compound	space group	functional	electron effective mass for density of states calculations [m_e]
Sn₂PbSrCl₈	No. 2	ML-r²SCAN+rVV10	1.47
Ba(AsO)2(PO4)2	Cc	ML-r²SCAN+U	0.91